Q: What does ML-DFT-r2SCAN give for Al₅B₂Fe₁₂Zn₅ (space group Pnma)?
A: The universal anisotropy index A^U is 0.78.

Task: estimate the ML-DFT-r2SCAN result for Mg₂Yb (space group Cmcm).
Answer: universal anisotropy index A^U 0.94

Task: estimate the ML-DFT-r2SCAN result for Cu₂Ge₂S₂Sc₄Zr₃ (space group R3m).
Answer: universal anisotropy index A^U 0.242

Q: What does ML-DFT-r2SCAN give for AcAgOTe (space group P4/nmm)?
A: The universal anisotropy index A^U is 0.47.

Task: estimate the ML-DFT-r2SCAN result for CaO₂Zn (space group Cm).
Answer: universal anisotropy index A^U 4.4

Task: estimate the ML-r²SCAN+rVV10 result for Ag2HgSnSe4 (space group I-42m).
Answer: universal anisotropy index A^U 1.26

Task: estimate the ML-DFT-r2SCAN result for AuInSc (space group P6̄2m).
Answer: universal anisotropy index A^U 0.76

Task: estimate the ML-DFT-r2SCAN result for CuPPd (space group P6₃/mmc).
Answer: universal anisotropy index A^U 2.56

Q: What does ML-DFT-r2SCAN give for yttrium oxyfluoride (space group P1)?
A: The universal anisotropy index A^U is 0.38.

Q: What does ML-DFT-r2SCAN give for Os₆Pt₆Sc₃Ta₄V (space group P4/mmm)?
A: The universal anisotropy index A^U is 0.236.

Task: estimate the ML-DFT-r2SCAN result for Cu₄LaSi₃ (space group P4/mmm).
Answer: universal anisotropy index A^U 0.31

Task: estimate the ML-DFT-r2SCAN result for Al₂CdGe₂O₈ (space group P2₁).
Answer: universal anisotropy index A^U 0.56

Q: What does ML-r²SCAN+rVV10 give for Ba₃Bi₂O (space group Cmcm)?
A: The universal anisotropy index A^U is 0.39.

Task: estimate the ML-DFT-r2SCAN result for HfPt6Zn5 (space group Cmmm).
Answer: universal anisotropy index A^U 0.60

Task: estimate the ML-DFT-r2SCAN result for Cr₂O₅Si (space group C2/c).
Answer: universal anisotropy index A^U 0.33

Q: What does ML-DFT-r2SCAN give for Ag3MoO3F3 (space group Pnma)?
A: The universal anisotropy index A^U is 1.47.

Task: estimate the ML-DFT-r2SCAN result for GaIr₂LaSi (space group P4/nmm).
Answer: universal anisotropy index A^U 0.200

Task: estimate the ML-DFT-r2SCAN result for LaScCu2O2 (space group P-3m1).
Answer: universal anisotropy index A^U 2.33

Q: What does ML-DFT-r2SCAN give for In₅MnPt₆ (space group Immm)?
A: The universal anisotropy index A^U is 2.21.

Q: What does ML-DFT-r2SCAN give for Y4Bi2SnP (space group P-6m2)?
A: The universal anisotropy index A^U is 0.74.

Q: What does ML-r²SCAN+rVV10 give for AsNP₂Sr₆ (space group P2₁/c)?
A: The universal anisotropy index A^U is 0.63.

Q: What does ML-r²SCAN+rVV10 give for LaO₃Te (space group P2₁/c)?
A: The universal anisotropy index A^U is 1.12.

Q: What does ML-DFT-r2SCAN give for MnPt₅Sb (space group P4/mmm)?
A: The universal anisotropy index A^U is 0.39.

Task: estimate the ML-r²SCAN+U result for Ca₄La₄O₃₀Ti₉ (space group C2/m).
Answer: universal anisotropy index A^U 0.183

Task: estimate the ML-DFT-r2SCAN result for BaGeIrP₂ (space group I4̄m2).
Answer: universal anisotropy index A^U 0.85

Q: What does ML-DFT-r2SCAN give for AlAuGaTi (space group Pmmm)?
A: The universal anisotropy index A^U is 0.217.

Q: What does ML-DFT-r2SCAN give for CuGe₂Ta (space group P4/nmm)?
A: The universal anisotropy index A^U is 0.255.

Task: estimate the ML-DFT-r2SCAN result for MgMn2Ga3 (space group P4/mmm).
Answer: universal anisotropy index A^U 0.54

Task: estimate the ML-DFT-r2SCAN result for In₆LaRh₄ (space group I4̄2m).
Answer: universal anisotropy index A^U 0.271

Q: What does ML-r²SCAN+rVV10 give for H₁₁NO₈Si₁₀Zn (space group P2₁)?
A: The universal anisotropy index A^U is 1.91.

Q: What does ML-r²SCAN+U give for Nb₂S₆W (space group P4₂/mnm)?
A: The universal anisotropy index A^U is 5.3.

Task: estimate the ML-DFT-r2SCAN result for Ag₂MnS₄Si (space group I4̄).
Answer: universal anisotropy index A^U 0.55